ML-r²SCAN gives Ti₇As₂Ir₃Pt (space group R3m) a modulus of rigidity of 72 GPa.
ML-r²SCAN gives LiGe₃P₃ (space group Pbam) a modulus of rigidity of 20.4 GPa.
ML-r²SCAN predicts that La₂Rh₃Sn (space group C2/m) has a modulus of rigidity of 31.9 GPa.
ML-r²SCAN gives HfAl3Cu3W (space group P4/mmm) a modulus of rigidity of 81 GPa.
ML-r²SCAN predicts that AgBSeTe (space group R3̄) has a modulus of rigidity of 9.6 GPa.
ML-r²SCAN predicts that Sc₃Ni₁₃B₂ (space group P2/c) has a modulus of rigidity of 79 GPa.
ML-r²SCAN predicts that Er₂Al₃InAu₇ (space group P4/nmm) has a modulus of rigidity of 31.2 GPa.
ML-r²SCAN gives Y₁₄Mg₇Sc₄Zn₇GaPd₁₇ (space group P6̄m2) a modulus of rigidity of 24.6 GPa.
ML-r²SCAN predicts that Ba₅NbN₅ (space group Pbcm) has a modulus of rigidity of 24.0 GPa.
ML-r²SCAN predicts that Li3Ca2TiGa9Au (space group I-42d) has a modulus of rigidity of 42.9 GPa.
ML-r²SCAN gives Zr₄CuAs (space group P4/mcc) a modulus of rigidity of 50 GPa.
ML-r²SCAN gives Eu₆Y₂Bi₆Mo₉O₄₈ (space group I4₁/a) a modulus of rigidity of 45.2 GPa.